Neural-network predictions for real and hypothetical materials:

- Al₃Sc (111) on a KBr (001) substrate: ML-r2SCAN+rVV10 with HSE06 band edges electron injection barrier 2.3 eV
- Pb (111) on a ZnTiO₃ (101̄4) substrate: ML-r2SCAN+rVV10 with HSE06 band edges electron injection barrier 0.9 eV